Estimated by a model fitted to DFT

ML-estimated r2SCAN+rVV10 predicts that Pt2Ge(11-21) on Pt(111) has a work of interfacial separation of 3.23 J m⁻². ML-estimated r2SCAN+rVV10 predicts that a film of RuAl(110) on rock salt-structured ScN(001) (remark: this method failed its lab check) has a work of separation (WoS) of 1.77 J m⁻². ML-estimated r2SCAN+rVV10 gives NiSb2(110) on Zr5Ge3(10-10) a work of interfacial separation of 3.06 J m⁻². ML-estimated r2SCAN+rVV10 gives Dy(10-10) on HfO2(010) (Pbca) (remark: this method failed a lab check: work of separation) a work of interfacial separation of 2.42 J m⁻².